Compound; Symmetry; Case; Theory; Remark; Result
Cd3BeSe4; P-43m; copper substituting for selenium (CuSe); an ML model of the study of a defect (r2SCAN+rVV10, against HSE06's band edges); further charges may be stable; defect's formation energy in mid-gap, under the growth that favours it 1.75 eV
ReTe2; P-1; hydrogen interstitial (H(i)); an ML model of the study of a defect (r2SCAN+rVV10, against HSE06's band edges); further charges may be stable; defect's formation energy in mid-gap, under the growth that favours it 1.48 eV
HgZnSeS; R3m; Cu on Zn's site, in the growth that favours it most; ML-r2SCAN+rVV10 with HSE06 band edges; further charges may be stable; formation energy with Fermi level in mid gap 0.19 eV
Ba2Y(CO3)2F3; Pbcn; Cl on O's site, in the growth that favours it most; ML-r2SCAN with HSE06 band edges; further charges may be stable; formation energy with Fermi level in mid gap 3.10 eV
MgPbI6; R-3; sulfur substituting for iodine (SI), at the allowed chemical potentials that minimize its formation energy; ML-r2SCAN with HSE06 band edges; further charges may be stable; formation energy with Fermi level in mid gap 1.50 eV
Zn2P2O7; C2/m; Y on Zn's site, in the growth that favours it most; ML-r2SCAN with HSE06 band edges; further charges may be stable; formation energy with Fermi level in mid gap 0.58 eV
SrTiO3; R3m; sodium interstitial (Na(i)); an ML model of the study of a defect (r2SCAN, against HSE06's band edges, with one trapped carrier's self-interaction removed); further charges may be stable; defect's formation energy in mid-gap, under the growth that favours it 1.73 eV
Cu2CdSnS4; I-42m; aluminum substituting for cadmium (AlCd), at the allowed chemical potentials that minimize its formation energy; ML-r2SCAN with HSE06 band edges; further charges may be stable; formation energy with Fermi level in mid gap 0.37 eV
Mg3Al2Ge3As8; I-43m; zinc interstitial (Zn(i)); an ML model of the study of a defect (r2SCAN, against HSE06's band edges); further charges may be stable; defect's formation energy in mid-gap, under the growth that favours it 1.79 eV
La4Bi2O9; P1; interstitial La; an ML model of the study of a defect (r2SCAN, against HSE06's band edges, with one trapped carrier's self-interaction removed); further charges may be stable; defect's formation energy in mid-gap, under the growth that favours it 2.85 eV
NaNbO2; P4/ncc; lithium substituting for oxygen (LiO), at the allowed chemical potentials that minimize its formation energy; ML-r2SCAN with HSE06 band edges; further charges may be stable; formation energy with Fermi level in mid gap 2.29 eV
Be5HgS6; C2/m; mercury vacancy (VHg); an ML model of the study of a defect (r2SCAN, against HSE06's band edges); further charges may be stable; defect's formation energy in mid-gap, under the growth that favours it 0.40 eV
Sr2ZnS3; Pnma; rhodium substituting for zinc (RhZn), at the allowed chemical potentials that minimize its formation energy; ML-r2SCAN with HSE06 band edges; further charges may be stable; formation energy with Fermi level in mid gap 0.72 eV
Cu2CdSiTe4; I-42m; indium substituting for cadmium (InCd), at the allowed chemical potentials that minimize its formation energy; ML-r2SCAN+rVV10 with HSE06 band edges; further charges may be stable; formation energy with Fermi level in mid gap 0.62 eV
HfSnF6; P2/c; O on F's site, in the growth that favours it most; ML-r2SCAN+rVV10 with HSE06 band edges; further charges may be stable; formation energy with Fermi level in mid gap 0.57 eV
Ac3AuSiSe7; P6_3; actinium vacancy (VAc), at the allowed chemical potentials that minimize its formation energy; ML-r2SCAN+rVV10 with HSE06 band edges; further charges may be stable; formation energy with Fermi level in mid gap 1.14 eV
Li2LaYSe4; P2/m; zirconium substituting for lanthanum (ZrLa), at the allowed chemical potentials that minimize its formation energy; ML-r2SCAN with HSE06 band edges; further charges may be stable; formation energy with Fermi level in mid gap -0.23 eV
ZnGeO3; R-3; lithium interstitial (Li(i)); an ML model of the study of a defect (r2SCAN, against HSE06's band edges); further charges may be stable; defect's formation energy in mid-gap, under the growth that favours it 0.18 eV
ThPdP2S7; Imma; thorium vacancy (VTh), at the allowed chemical potentials that minimize its formation energy; ML-r2SCAN with HSE06 band edges; further charges may be stable; formation energy with Fermi level in mid gap 1.76 eV
PtN4; P-43n; hydrogen interstitial (H(i)); an ML model of the study of a defect (r2SCAN+rVV10, against HSE06's band edges); further charges may be stable; defect's formation energy in mid-gap, under the growth that favours it 1.14 eV
LaB3O6; Ibam; oxygen interstitial (O(i)), at the allowed chemical potentials that minimize its formation energy; ML-r2SCAN with HSE06 band edges; further charges may be stable; formation energy with Fermi level in mid gap -0.07 eV
Mg2SiO4; Imma; Dy on Mg's site, in the growth that favours it most; ML-r2SCAN with HSE06 band edges; further charges may be stable; formation energy with Fermi level in mid gap 1.34 eV
AlNbO4; C2/m; cadmium substituting for aluminum (CdAl); an ML model of the study of a defect (r2SCAN, against HSE06's band edges, with one trapped carrier's self-interaction removed); further charges may be stable; defect's formation energy in mid-gap, under the growth that favours it 2.04 eV
ordered AlSb0.25As0.75; P-43m; selenium substituting for arsenic (SeAs), at the allowed chemical potentials that minimize its formation energy; ML-r2SCAN+rVV10 with HSE06 band edges; further charges may be stable; formation energy with Fermi level in mid gap 0.14 eV